Compound  Space group  System  Method  Electron work function [eV]
(001) Y₂Rh₃CoHg₂ surface  P4̄m2  -  ML-r2SCAN+rVV10  4.24
Zr2V2C3  C2/m  (100) surface  ML-DFT (r2SCAN)  4.86